AgTaF6 in Fm-3m, (100) surface, from the bulk band edges by ML-DFT (r2SCAN) → ionization energy 7.50 eV
ZrLa2O5 in Pnma, (101) surface, from the bulk band edges by ML-hybrid DFT (HSE06) → ionization energy 6.30 eV